Estimated by a model fitted to DFT

Task: estimate the surrogate r2SCAN+rVV10 result for a rhombohedral Bi(01-12)/columbite MgNb2O6(010) junction (remark: this method failed a lab check: work of separation).
Answer: work of separation per unit area 0.44 J m-2

Q: What does surrogate r2SCAN+rVV10 give for Immm V3B4(110) on P6322 Ni3N(0001)?
A: The work of separation per unit area is 4.59 J m-2.

Task: estimate the surrogate r2SCAN+rVV10 result for TiN(001) on a NbSi2(11−21) substrate (remark: this method has passed no lab check, and failed one on pairs that react).
Answer: interface separation energy 2.28 J m-2

Q: What does surrogate r2SCAN+rVV10 give for Cmcm TiSi2(001) on Fm-3m Pd(110)?
A: The work of separation per unit area is 4.49 J m-2.

Task: estimate the surrogate r2SCAN+rVV10 result for Bi(0001) on a GaPO4(01−12) substrate (remark: this method failed a lab check: a work of adhesion's change between two substrates).
Answer: interface separation energy 0.27 J m-2

Task: estimate the surrogate r2SCAN+rVV10 result for a C49 ZrSi2(010)/face-centered cubic Ag(111) junction.
Answer: work of separation per unit area 2.38 J m-2

Task: estimate the surrogate r2SCAN+rVV10 result for a rock-salt TbAs(100)/face-centered cubic Ni(111) junction.
Answer: work of separation per unit area 2.58 J m-2

Q: What does surrogate r2SCAN+rVV10 give for a hexagonal NbN(10-10)/cubic Co2MnSi(110) junction?
A: The work of separation per unit area is 2.28 J m-2.

Q: What does surrogate r2SCAN+rVV10 give for a pyrite-type PdSb2(100)/cubic FeRh(100) junction?
A: The work of separation per unit area is 2.73 J m-2.

Q: What does surrogate r2SCAN+rVV10 give for a face-centered cubic Ag(111)/hexagonal perovskite Ba5Ta4O15(0001) junction (remark: this method failed a lab check: work of separation)?
A: The work of separation per unit area is 0.55 J m-2.

Q: What does surrogate r2SCAN+rVV10 give for a cubic ThN(100)/tetragonal AgTaF6(001) junction (remark: this method failed a lab check: work of separation)?
A: The work of separation per unit area is 1.81 J m-2.

Task: estimate the surrogate r2SCAN+rVV10 result for a hexagonal WB2(0001)/rhombohedral Ca2Pt3O8(0001) junction (remark: this method failed a lab check: work of separation).
Answer: work of separation per unit area 4.03 J m-2

Q: What does surrogate r2SCAN+rVV10 give for a cubic Cu3NbSe4(100)/orthorhombic CaTiO3(010) junction?
A: The work of separation per unit area is 1.01 J m-2.

Task: estimate the surrogate r2SCAN+rVV10 result for a rhombohedral RbHoS2(0001)/tetragonal Ba2ZrO4(001) junction.
Answer: work of separation per unit area 0.27 J m-2

Task: estimate the surrogate r2SCAN+rVV10 result for an orthorhombic ScGe(010)/monoclinic ZrTe3(10-1) junction.
Answer: work of separation per unit area 1.5 J m-2

Task: estimate the surrogate r2SCAN+rVV10 result for an orthorhombic LaRh(001)/orthorhombic CaTiO3(010) junction (remark: this method failed a lab check: work of separation).
Answer: work of separation per unit area 1.84 J m-2

Q: What does surrogate r2SCAN+rVV10 give for a hexagonal SrPd5(0001)/tetragonal W5Si3(101) junction?
A: The work of separation per unit area is 4.13 J m-2.

Q: What does surrogate r2SCAN+rVV10 give for I4/m Ga2Te5(100) on R-3m KYS2(0001)?
A: The work of separation per unit area is 0.29 J m-2.

Q: What does surrogate r2SCAN+rVV10 give for a wurtzite-derived Zn2PN3(100)/α-CdP2(010) junction?
A: The work of separation per unit area is 0.79 J m-2.

Q: What does surrogate r2SCAN+rVV10 give for a rock-salt KF(100)/trigonal Hf2N2S(01-11) junction?
A: The work of separation per unit area is 0.54 J m-2.

Task: estimate the surrogate r2SCAN+rVV10 result for a fcc Co(110)/orthorhombic Pd3S(111) junction.
Answer: work of separation per unit area 3.23 J m-2

Q: What does surrogate r2SCAN+rVV10 give for a cubic NdB6(111)/cubic LaB6(111) junction?
A: The work of separation per unit area is 2.98 J m-2.

Task: estimate the surrogate r2SCAN+rVV10 result for P63/mmc Zr2InN(0001) on P4/nmm LaCuOS(001) (remark: this method failed a lab check: work of separation).
Answer: work of separation per unit area 2.65 J m-2

Q: What does surrogate r2SCAN+rVV10 give for a tetragonal FeNi(001)/orthorhombic Zr2Se(010) junction?
A: The work of separation per unit area is 3.22 J m-2.

Task: estimate the surrogate r2SCAN+rVV10 result for a 1T-PtTe2(0001)/tetragonal Hf2Ge(112) junction.
Answer: work of separation per unit area 2.02 J m-2

Task: estimate the surrogate r2SCAN+rVV10 result for an orthorhombic PdSe2(001)/rhombohedral LaCuO2(01-12) junction.
Answer: work of separation per unit area 0.59 J m-2

Q: What does surrogate r2SCAN+rVV10 give for Pna21 CdP2(010) on P-1 HfZrO4(101) [baddeleyite (-101)]?
A: The work of separation per unit area is 0.73 J m-2.

Task: estimate the surrogate r2SCAN+rVV10 result for a tetragonal TiAl(001)/fcc Au(100) junction.
Answer: work of separation per unit area 4.88 J m-2

Task: estimate the surrogate r2SCAN+rVV10 result for I4/mmm NbGa3(001) on Pca21 CoAsS(010) (remark: this method failed a lab check: work of separation).
Answer: work of separation per unit area 2.24 J m-2

Task: estimate the surrogate r2SCAN+rVV10 result for a hexagonal Tc(0001)/trirutile ZnSb2O6(100) junction (remark: this method failed a lab check: work of separation).
Answer: work of separation per unit area 3.11 J m-2

Task: estimate the surrogate r2SCAN+rVV10 result for P4/mbm Mo3B2(201) on Fm-3m VH2(110).
Answer: work of separation per unit area 3.71 J m-2

Q: What does surrogate r2SCAN+rVV10 give for Fd-3m LaMg2(111) on Fm-3m Pd(111)?
A: The work of separation per unit area is 4.06 J m-2.